ML-r2SCAN+rVV10 with HSE06 band edges predicts that Fm3̄m KCl(100) contacted by R32 Ni₃Se₂(101̄1) (remark: this method failed a lab check) has an electron barrier of 3.2 eV.